Estimates, from a fitted model

ML-estimated Debye temperature [K]
NaFeGe (P4/nmm) | 290
Ce6Ga2Co | 170
Ta5P2.21B0.79 | 370
SiRh2 | 370
SrCu2GeTe4 | 200
TbRu2CAs | 330
CaLiSbSe3 | 220
KEuO2 | 340
BaNi2Te3S3 | 220
CeSiRu2C | 340
Ni6W6C0.8Ge0.2 | 400
TiOs2 | 360